At room temperature the ML-estimated formation enthalpy of Ta10NbPb3 is approximately 0.04 eV atom⁻¹.
The ML-estimated heat of formation of Cd3Ru is close to 0.07 eV per atom.
Pr3Sn11's ML-estimated formation enthalpy is -0.53 eV/atom.
Input parameters for YCu2O: ML-estimated heat of formation = -1.30 eV/atom
Bear in mind that ErAlO3 has an ML-estimated enthalpy of formation of -3.80 eV/at..
Note that the room-temperature ML-estimated energy of formation of NaNi2 is 0.06 eV per atom.
We take the ML-estimated formation enthalpy per atom of BaO6 to be -0.85 eV atom⁻¹.
Typical value at room temperature, ML-estimated formation enthalpy of Sr5Ta2O10: -3.32 eV/atom